Estimates for ideal, clean interfaces

When zinc-blende BN(100)/tetragonal RbAlF₄(001) is calculated with estimated r²SCAN+rVV10, the work of separation is 0.41 J/m².